formula; functional; interfacial energy σ [J/m²]
Ga/Ga2AsP(110) metal-semiconductor junction; ML-r2SCAN meta-GGA; 0.7